compound  symmetry  functional  E_coh (SOC) [eV/atom]
CrZrTa2Ge2  I4mm  ML-DFT-r2SCAN  5.77
CdAu2F8  P2_1/c  ML-DFT-r2SCAN  2.95
Nb7VAg8Pt16  P-42m  ML-DFT-r2SCAN  5.27
Hf2Sc2BiSb  Pbcn  ML-DFT-r2SCAN  4.56
La6Y2AsSe3  C2/m  ML-r2SCAN+rVV10  5.15
Ba6Sb12Pd13Rh11  P-6m2  ML-r2SCAN+rVV10  4.53
CsNa2BiBr6  R3  ML-r2SCAN+rVV10  2.71
Y6In5Pd2Au7  Cm  ML-DFT-r2SCAN  4.33
MgZrAgZn  F-43m  ML-DFT-r2SCAN  3.08
LaPAuIn  F-43m  ML-DFT-r2SCAN  4.14
Sc8P4AsTe3  R-3m  ML-r2SCAN+rVV10  5.19
TiSnSb  P4/nmm  ML-DFT-r2SCAN  3.71
CeNpCd6TeS  P4mm  ML-r2SCAN+rVV10  2.74
Ti4Cr2Mo  P-1  ML-DFT-r2SCAN  4.44
Ca5Rh3  P6_3/mcm  ML-DFT-r2SCAN  3.58
AcVO4  I4_1/a  ML-DFT-r2SCAN  6.56
CsY(SeO4)2  P-3  ML-DFT-r2SCAN  4.42
Y6Hf2Sc4C3N5  Pm  ML-DFT-r2SCAN  6.21
Sr8RuIr3O16  I-4  ML-DFT-r2SCAN  5.30
Zr5Si3P  Imm2  ML-DFT-r2SCAN  6.10
TaNiMn  Imm2  ML-DFT-r2SCAN  5.28
Cu7Se2S2  I4mm  ML-DFT-r2SCAN  3.60
Ba2InFe2Cu2Ni3  Pmmn  ML-DFT-r2SCAN  3.72
YOsAu2  Cmcm  ML-DFT-r2SCAN  5.07
NbRhTe5  Cmcm  ML-DFT-r2SCAN  3.60
Co3PtSi2  Pmc2_1  ML-DFT-r2SCAN  5.14
Y2CrBi3  P-4m2  ML-DFT-r2SCAN  3.38
Sr4Mg2N  I41/amd  ML-DFT-r2SCAN  2.49
SrInAl4  F-43m  ML-DFT-r2SCAN  3.14
V3RhFe  I4mm  ML-DFT-r2SCAN  4.98
Ba10Y5Sn2Ge4Sb6  Cmce  ML-r2SCAN+rVV10  4.17
WFe4B2P  I4/mcm  ML-DFT-r2SCAN  5.39